Estimates for ideal, clean interfaces

Within ML-r2SCAN+rVV10, AuCu3-type TmIn3(110) on a cubic Li2Te(110) substrate (remark: this method failed a lab check: work of separation) is found to have a work of separation of 0.94 J/m².
Within ML-r2SCAN+rVV10, hexagonal WC(10-10) on an orthorhombic SrBi2Ta2O9(100) substrate (remark: this method failed a lab check: work of separation) is found to have a work of separation of 1.78 J/m².